Machine-learning estimates (not simulated directly).

ML-DFT (r2SCAN) gives CaKRbCl4 (Pnma, #62) a net spin moment of 0.00 Bohr magnetons per atom.
ML-DFT (r2SCAN) predicts that GaCo4CuSe8 (R3m, #160) has a polaron binding energy E_pol (electron) of 0 meV.
ML-DFT (r2SCAN) predicts that IrFe3Mo2 (P63/mmc, #194) has an imaginary part of the dielectric function at 633 nm of 34.
ML-r²SCAN+rVV10 predicts that ZrNaCsSe2SO3 (Cmcm, #63) has an energy separation between the two lowest conduction bands of 0.1 eV.
ML-DFT (r2SCAN) predicts that Sn2Ga4CoGd2 (I4/mmm, #139) has an E(lowest non-FM order) − E(FM) of -10 meV per magnetic atom.
ML-DFT (r2SCAN) predicts that Ba8Hf2C (R-3m, #166) has a net spin moment of 0.00 Bohr magnetons per atom.
ML-DFT (r2SCAN) gives K3CsAs2O5 (Cm, #8) a bulk modulus of elasticity of 26 GPa.
ML-r²SCAN + SOC gives ScAgY2Se5 (Cmc21, #36) a valence-band linear Rashba/Dresselhaus spin-splitting coefficient of 0.141 eV Å.
ML-DFT (r2SCAN) gives GaNbRh2 (Fm-3m, #225) a net spin moment of 0.19 Bohr magnetons per atom.
ML-DFT (r2SCAN) gives AlGaRh2Fe2Cu2 (P-4m2, #115) an elastic stiffness constant C13 of 167 GPa.
ML-DFT (r2SCAN) gives Mn2PaGdAs2O2 (P4mm, #99) a volumetric mass density of 8.2 g/cm3.
ML-DFT (r2SCAN) predicts that GeP10Ir4Pt (P21) has an estimated smallest direct gap of 1.2 eV.
ML-DFT (r2SCAN) gives LiBPO4F (Cc) a frequency of the highest phonon mode of 1331 cm^-1.
ML-r²SCAN+rVV10 gives Sn3Te3Sb (Cmcm, #63) an interband ε2 at 5 eV of 3.4.
ML-DFT (r2SCAN) predicts that SnMn15O24 (R-3, #148) (remark: probably metallic, and in good metals electrons carry most of the heat) has a minimum lattice thermal conductivity of 1.7 W/m-K.
ML-r²SCAN with HSE06 band edges predicts that the V_Cd defect in Zn4CdS5 (P3m1, #156) (remark: further charges may be stable) has a donor ionization energy (1+/0) of 2.4 eV.
ML-r²SCAN + SOC predicts that LaBaS10 (Cm, #8) has a conduction-band spin splitting of 0 meV.
ML-r²SCAN shifted to the HSE06 gap gives BaMgPH (R-3m) a refractive index along the c axis at 589 nm of 2.7.
ML-r²SCAN+U and HSE06 gives Ir2NbO7P (Cm, #8) a largest ωLO among the polar modes of 1103 cm^-1.
ML-DFT (r2SCAN) predicts that Ga7Pd2La3 (R-3m, #166) has an interband ε2 at 2 eV of 26.
ML-HSE06 + SOC predicts that the interface of Ga0.8125Al0.1875As with In0.1875Al0.8125As0.9375P0.0625, (001) orientation, at the in-plane lattice constant of Al0.5625Ga0.4375As has an estimated band gap of In0.1875Al0.8125As0.9375P0.0625 of 1.9 eV.
ML-DFT (r2SCAN) gives In3CoY3 (Cmcm, #63) a net spin moment of 0.00 Bohr magnetons per atom.
ML-r²SCAN+U predicts that Rh2InYO6 (R-3m, #166) has a gravimetric heat capacity at constant volume (298 K) of 0.38 kJ/(kg K).
ML-r²SCAN+rVV10 predicts that C2H9NO6As2 (P-1, #2) has a cohesive energy per atom of 4.0 eV/atom.